Neural-network predictions:

Formula & Method & Remark & Hole barrier from the first layer into the second [eV] \\
\hline
BiGaO3/PbTi0.5Ge0.5O3 on KTa0.75Sb0.25O3(001) & an ML model of a dielectric-dependent hybrid + spin-orbit coupling & this method failed a lab check & -0.13 \\
LaAlxSc1−xO3 (x = 0.5)/KTaxSb1−xO3 (x = 0.75) on a (001) SrHf0.5Ge0.5O3 substrate & an ML model of a dielectric-dependent hybrid + spin-orbit coupling & this method failed a lab check & 0.26 \\
KxNa1−xTaO3 (x = 0.5)/CaZrO3 on a (001) BaSn0.5Ti0.5O3 substrate & an ML model of a dielectric-dependent hybrid + spin-orbit coupling & this method failed a lab check & 0.40 \\
BaxPb1−xZrO3 (x = 0.5)/BaSnO3 on a (001) BaSnO3 substrate & an ML model of a dielectric-dependent hybrid + spin-orbit coupling & this method failed a lab check & 0.99 \\
SrSnO3/LaAl0.25Sc0.75O3 on CaSnO3(001) & an ML model of a dielectric-dependent hybrid + spin-orbit coupling & this method failed a lab check & -0.79 \\
β-(AlxGa1−x)2O3 (x = 0.25)/β-Al1.25In0.25Ga0.5O3 on a (010) β-AlGaO3 substrate & an ML model of a dielectric-dependent hybrid + spin-orbit coupling & this method failed a lab check & 0.20 \\
SrHfxSn1−xO3 (x = 0.75)/KTaO3 on a (001) Y0.5Bi0.5Ga0.75Lu0.25O3 substrate & an ML model of a dielectric-dependent hybrid + spin-orbit coupling & this method failed a lab check & -0.19 \\
β-Ga2O3/β-Al1.25In0.5Ga0.25O3 on β-Al0.25In0.5Ga1.25O3(010) & an ML model of a dielectric-dependent hybrid + spin-orbit coupling & this method failed a lab check & 0.20 \\
SrGeO3/AgTaO3 on a (001) LaAlO3 substrate & an ML model of a dielectric-dependent hybrid + spin-orbit coupling & this method failed a lab check & -0.76 \\
Sr0.5Pb0.5Zr0.75Ti0.25O3/CaSnO3 on a (001) Ba0.5Sr0.5Sn0.25Ge0.75O3 substrate & an ML model of a dielectric-dependent hybrid + spin-orbit coupling & this method failed a lab check & 1.81 \\
La0.5Bi0.5Ga0.5Y0.5O3/CaHfO3 on PbHfO3(001) & an ML model of a dielectric-dependent hybrid + spin-orbit coupling & this method failed a lab check & 0.93 \\
BiAlO3/YAlxSc1−xO3 (x = 0.75) on a (001) LSAT substrate & an ML model of a dielectric-dependent hybrid + spin-orbit coupling & this method failed a lab check & 0.89 \\
KSbO3/LaxBi1−xScO3 (x = 0.5) on a (001) KTaO3 substrate & an ML model of a dielectric-dependent hybrid + spin-orbit coupling & this method failed a lab check & -1.22 \\
NaTaO3/Ba0.5Sr0.5Hf0.75Ti0.25O3 on a (001) PbZrO3 substrate & an ML model of a dielectric-dependent hybrid + spin-orbit coupling & this method failed a lab check & 0.29 \\
β-Al0.75In0.5Ga0.75O3/β-(AlxGa1−x)2O3 (x = 0.125) on a (010) β-Al0.25Ga1.75O3 substrate & an ML model of a dielectric-dependent hybrid + spin-orbit coupling & this method failed a lab check & 0.04 \\
β-Al0.25In0.25Ga1.5O3/β-(AlxGa1−x)2O3 (x = 0.25) on a (001) β-Al0.5In0.5GaO3 substrate & an ML model of a dielectric-dependent hybrid + spin-orbit coupling & this method failed a lab check & -0.04 \\